These calculated values have been blurred a little, so none is exact

crystal & space group & case & theory & result \\
\hline
4H-silicon carbide & - & P–O complex (PC–OC) & approximate HSE06 hybrid DFT & E$_{b}$ for O$_{\mathrm{C}}$ (q = 0) + P$_{\mathrm{C}}$ (q = +1) ⇌ (O$_{\mathrm{C}}$-P$_{\mathrm{C}}$) (q = +1) (isolated defects minus complex) 1.47 eV \\
HfZrO4 & Pc & Ti on Hf's site next to interstitial H, an ordered alloy & approximate HSE06 hybrid DFT & (+1/+2) level relative to the valence band maximum 0.9 eV \\